Crystal; Symmetry; System; Theory; Result
Al8BiP7; F-43m; -; ML-HSE06 with spin-orbit coupling; predicted band gap 1.26 eV
GaFe4; Fmmm; (010) surface; ML-r2SCAN meta-GGA; work function φ 4.64 eV
Li2Ti3Pd2NaIn3; P3m1; -; ML-HSEsol; predicted band gap 0.44 eV
BaLaGaO4; P21/c; -; ML-r2SCAN meta-GGA; optical dielectric constant 3.90